Estimated by a model fitted to DFT

crystal & space group & case & theory & binding energy (attraction positive) for Al_Hf(-1) + v_Hf(-2) → Al_Hf–v_Hf(-3) [eV] \\
\hline
polar orthorhombic HfO2 & Pca21 & Al on Hf's site next to a vacancy of Hf & ML-estimated HSE06 & 0.48 \\